Rough figures, taken from calculations and perturbed at random

Crystal & Symmetry & Case & Method & Result \\
\hline
alpha-Al2O3 & - & germanium-calcium pair (Ge_Al–Ca_Al) & approximate HSE06 hybrid DFT & transition level above valence band (+2/+1) 0.09 eV \\
monoclinic HfO2 & P21/c & C on O's site next to Sn on Hf's site & approximate HSE06 hybrid DFT & binding energy (positive if they attract) (C_O(+4) + Sn_Hf(0) → C_O–Sn_Hf(+4)) 0.56 eV \\